Surrogate-model predictions

ML-r2SCAN+rVV10 gives Fm-3m Yb(110) on Fd-3m NdPt2(110) a work of separation of 2.8 J/m².
ML-r2SCAN+rVV10 predicts that a cubic RbF(100)/cubic IrP3(100) stack has a work of separation of 0.3 J/m².
ML-r2SCAN+rVV10 predicts that an orthorhombic V2C(110)/rhombohedral GaF3(01-12) stack (remark: this method failed a lab check: work of separation) has a work of separation of 2.6 J/m².
ML-r2SCAN+rVV10 gives a tetragonal In(101)/tetragonal NiF2(101) stack (remark: this method failed a lab check: work of separation) a work of separation of 0.5 J/m².
ML-r2SCAN+rVV10 gives Pt3Sn(111)/Hf-terminated aluminium diboride-structured HfB2(0001) (remark: this method has passed no lab check, and failed one on pairs that react) a work of separation of 5.1 J/m².
ML-r2SCAN+rVV10 predicts that P63/mmc Ti2AlN(0001) on Pm-3m LaPb3(111) has a work of separation of 2.8 J/m².
ML-r2SCAN+rVV10 gives I-42d CuAlTe2(110) on Fm-3m Li2Se(110) a work of separation of 0.9 J/m².
ML-r2SCAN+rVV10 predicts that TiAl(101) on YAlO3(001) (orthorhombic perovskite structure) (remark: this method failed a lab check: a work of adhesion's change between two substrates) has a work of separation of 1.7 J/m².
ML-r2SCAN+rVV10 predicts that a tetragonal NbP(101)/cubic Cr(110) stack has a work of separation of 3.9 J/m².
ML-r2SCAN+rVV10 predicts that a tetragonal Cu2CdSnTe4(001)/cubic GaSb(110) stack has a work of separation of 0.4 J/m².
ML-r2SCAN+rVV10 predicts that an orthorhombic Ca3GeO(121)/cubic Cu3TaS4(110) stack has a work of separation of 1.5 J/m².
ML-r2SCAN+rVV10 predicts that Fddd TiSi2(111) on Pnma SrCaSi(100) (remark: this method failed a lab check: work of separation) has a work of separation of 1.4 J/m².
ML-r2SCAN+rVV10 gives I-42d AgGaS2(101) on R-3m SrCN2(11-20) a work of separation of 0.9 J/m².
ML-r2SCAN+rVV10 predicts that an orthorhombic TaNi3(001)/tetragonal Ga2Te5(101) stack (remark: this method failed a lab check: work of separation) has a work of separation of 2.6 J/m².
ML-r2SCAN+rVV10 predicts that Cmcm ScGe(001) on P4/mmm NbRu(110) has a work of separation of 3.2 J/m².
ML-r2SCAN+rVV10 predicts that a cubic Th(111)/hexagonal Ti2GaN(0001) stack has a work of separation of 3.2 J/m².
ML-r2SCAN+rVV10 predicts that a tetragonal CuAu(101)/tetragonal WSi2(001) stack has a work of separation of 2.9 J/m².
ML-r2SCAN+rVV10 predicts that an orthorhombic PtSi(011)/cubic K2S(110) stack (remark: this method failed a lab check: work of separation) has a work of separation of 1 J/m².
ML-r2SCAN+rVV10 gives a rhombohedral LiPb(01-12)/cubic Mo3Si(110) stack a work of separation of 2.4 J/m².
ML-r2SCAN+rVV10 gives a tetragonal NbP(001)/tetragonal BiOCl(001) stack (remark: this method failed a lab check: work of separation) a work of separation of 1 J/m².
ML-r2SCAN+rVV10 gives a tetragonal Pt2Si(100)/tetragonal Cu2CdGeSe4(001) stack (remark: this method failed a lab check: work of separation) a work of separation of 1 J/m².
ML-r2SCAN+rVV10 predicts that a cubic Sc3InN(110)/hexagonal Be(0001) stack has a work of separation of 2.1 J/m².
ML-r2SCAN+rVV10 gives P63/mmc Ti2GaN(0001) on Pnnm NiSb2(110) a work of separation of 4 J/m².
ML-r2SCAN+rVV10 predicts that Fd-3m PrMg2(110) on F-43m TmNiSb(110) (remark: this method failed a lab check: work of separation) has a work of separation of 2.1 J/m².